Machine-learning estimates, not calculations

Formula, Method, Remark, Work of separation [J/m²]
Fm-3m Ag(100) on I213 Hg3S2Cl2(100), ML-predicted r2SCAN+rVV10, this method failed a lab check: work of separation, 1.2